Neural-network predictions for possibly hypothetical materials (not simulated directly).

[ML-HSE06 on a learned potential's paths] triclinic SiAsS (P1̄), interstitial As (Asᵢ) diffusion, ion charge: 2, path: the easiest: E_m = 0.5 eV
[ML-r²SCAN on a learned potential's paths] cubic RhW₃ (Fm3̄m), W vacancy diffusion, path: the easiest: E_m = 2.1 eV
[ML-r²SCAN on a learned potential's paths] Be2SiO4 (Pnnm), Be migration by the vacancy mechanism, charge: 2, path: the easiest: E_m = 1.1 eV
[ML-r²SCAN on a learned potential's paths] orthorhombic Sr₂MgGe₃ (Pnma), interstitial Sr (Srᵢ) diffusion, path: the easiest: E_m = 0.5 eV
[ML-r²SCAN on a learned potential's paths] monoclinic Li₂B₃O₄N (Pm), B vacancy diffusion, ion charge: 3, path: the easiest: E_m = 2.0 eV
[ML-r²SCAN on a learned potential's paths] tetragonal Hf₃NbPd₂ (P4/mmm), interstitial Nb (Nbᵢ) diffusion, path: the easiest: E_m = 0.4 eV
[ML-r²SCAN on a learned potential's paths] orthorhombic CsBiO₂ (Pbcm), interstitial Bi (Biᵢ) diffusion, ion charge: 1, path: the easiest: E_m = 0.3 eV
[ML-HSE06 on a learned potential's paths] Be2Ge5N8 (Pnma), N migration by the vacancy mechanism, charge: -3, path: the easiest: E_m = 1.6 eV
[ML-r²SCAN on a learned potential's paths] orthorhombic CsAuC₈ (Pmmm), interstitial Au (Auᵢ) diffusion, path: the easiest: E_m = 0.7 eV
[ML-r²SCAN on a learned potential's paths] orthorhombic OPtBe (Pnma), interstitial Be (Beᵢ) diffusion, path: the easiest: E_m = 1.1 eV
[ML-HSE06 on a learned potential's paths] wolframite-type gallium niobate, O vacancy diffusion, ion charge: -2, path: the easiest: E_m = 1.2 eV
[ML-r²SCAN on a learned potential's paths] rhombohedral Ba₃O (R3̄c), interstitial O (Oᵢ) diffusion, path: the easiest: E_m = 0.7 eV